Values estimated by a neural network for known or invented materials

With ML-r2SCAN, we obtain for Ho2Rh12As7 [P-3] a density of states at the Fermi energy of 0.66 per eV per atom.
Calculations on the KDyS2(10-14)/CaMg2Bi2(0001) interface with ML-r2SCAN+rVV10 yield a smallest cross-interface atomic separation of 2.49 angstrom.